compound & space group & theory & predicted E$_g$ [eV] \\
\hline
monoclinic MgSbO$_5$P & C2/c & ML-r²SCAN+U & 3.81 \\
trigonal Si$_{37}$C$_{35}$ & P3m1 & ML-r²SCAN & 1.42 \\
trigonal Mo$_3$CsBr$_3$Cl$_4$ & P$\bar{3}$1c & ML-r²SCAN+U & 3.42 \\
tetragonal SiSn$_3$Os$_3$W$_{15}$ & P$\bar{4}$m2 & ML-r²SCAN & 0.00 \\
cubic MgGd$_3$O & Pm$\bar{3}$m & ML-r²SCAN & 0.00 \\
hexagonal Ga$_3$Ca$_2$Sn$_3$O$_{12}$F & P6$_3$/m & ML-r²SCAN & 3.01 \\
rhombohedral Ga$_{15}$Nb$_3$Mn$_2$Ti$_4$ & R$\bar{3}$m & ML-r²SCAN & 0.00 \\
trigonal Na$_2$Cs$_5$PO$_4$ & P321 & ML-r²SCAN & 0.48 \\